Predictions of a model fitted to DFT for known or invented materials (not simulated directly):

Task: estimate the ML-HSE06 + SOC result for the interface of AlGaP (87.5% Al) with InGaP (75% In), pseudomorphic on Al0.5625Ga0.4375As(001) (remark: this method failed a lab check).
Answer: E_c(In0.75Ga0.25P) - E_c(Al0.875Ga0.125P) 0.2 eV

Task: estimate the ML-r2SCAN+rVV10 with HSE06 band edges result for a Zn vacancy (VZn) in HgZnS2 [I-42d] (at the chemical potential limit most favorable to the defect) (remark: further charges may be stable).
Answer: midgap formation energy 1.6 eV

Task: estimate the ML-DFT-r2SCAN result for Cr5Cu15Ir12 [P63/mmc].
Answer: shear modulus of elasticity 88 GPa

Q: What does ML-r2SCAN with HSE06's shift give for amorphous Al14.5Hf10Si10Zr7.1O24N34.5 (remark: a learned potential made the glass; this method failed a lab check)?
A: The predicted band gap energy by the Tauc method is 3.6 eV.

Task: estimate the ML-r2SCAN+U result for Cu16Ca7SnO32 [I-4].
Answer: predicted bandgap 0.6 eV

Q: What does ML-DFT-r2SCAN give for Zn2CuMo3WO15 [P2_1/c]?
A: The predicted bandgap is 1.4 eV.

Q: What does ML-RPBE give for the (110) surface of LiSn3Te4 [I4/mmm]?
A: The COOH adsorption energy (RPBE) is 0.2 eV.

Task: estimate the ML-DFT-r2SCAN result for HfSi4Mn5 [P4/mmm].
Answer: shear modulus of elasticity 103 GPa

Q: What does ML-DFT-r2SCAN give for a neutral O vacancy (VO) in BaTbCuO3 [Cmcm] (under oxygen-rich conditions)?
A: The formation energy E_f is 5.1 eV.

Q: What does ML-DFT-r2SCAN give for Ca2LuMn2Pd [Pm-3m]?
A: The predicted bandgap is 0.0 eV.

Task: estimate the ML model of a dielectric-dependent hybrid + SOC result for the interface of β-Al0.5In0.25Ga1.25O3 with β-Lu2O3, pseudomorphic on β-Al1.5In0.25Ga0.25O3(001) (remark: this method failed a lab check).
Answer: E_v(β-Al0.5In0.25Ga1.25O3) - E_v(β-Lu2O3) -0.6 eV

Q: What does ML-DFT-HSE06 give for a S vacancy (VS) in InSbS3 [Pnma] (remark: further charges may be stable)?
A: The donor level (+/0) above E_v is 1.5 eV.